Estimates, from a fitted model

Columns: ML-estimated volume per atom [Å³]; ML-estimated Young's modulus [GPa]; ML-estimated Debye temperature Θ_D [K]
K5TiP3, 29.9, 27, 240
LaMg<sub>4</sub>Cu<sub>3</sub>O<sub>12</sub>, 10.21, 210, 590
Be3Al2Ge0.1Si5.9O18, 11.66, 210, 800
ErNiTe<sub>2</sub>ClO<sub>6</sub>, 15.92, 75, 280
CuCeGeSe<sub>4</sub>, 24.6, 57, 220
NiNb<sub>1.95</sub>V<sub>0.05</sub>Se<sub>6</sub>, 20.8, 59, 210
Si<sub>2</sub>Au, 17.73, 130, 320
TlTiI<sub>3</sub>, 35.8, 22, 110
Ga<sub>4</sub>CaS<sub>7</sub>, 21.9, 57, 290
Nd(NiB)2 (C2/c), 12.85, 160, 380
LaTeBrS<sub>4</sub>, 27.2, 35, 200
HoCuB, 15.03, 140, 340
LaZnAsO0.95Se0.05, 19.17, 100, 320
Rb<sub>3</sub>NiC<sub>6</sub>S<sub>6</sub>, 22.9, 22, 210
RbC2Ta7Zn6 (P-1), 16.16, 200, 300
ScIn<sub>6</sub>, 24.0, 44, 170
ScNa3Al2H6, 13.50, 53, 470
Cd<sub>2</sub>TeBr<sub>2</sub>O<sub>3</sub>, 20.6, 38, 180
Cr<sub>2</sub>InC, 12.63, 200, 440
YbPb<sub>3</sub>Ru<sub>2</sub>O<sub>9</sub> (#194), 13.83, 100, 280
CdNa<sub>2</sub>Cl<sub>4</sub>, 24.5, 27, 220
NdGePt3, 18.22, 150, 230
SrMn<sub>3</sub>H<sub>2</sub>S<sub>2</sub>O<sub>10</sub>, 11.87, 77, 420
K<sub>3</sub>CoZn<sub>6</sub>N<sub>6</sub>, 14.75, 100, 360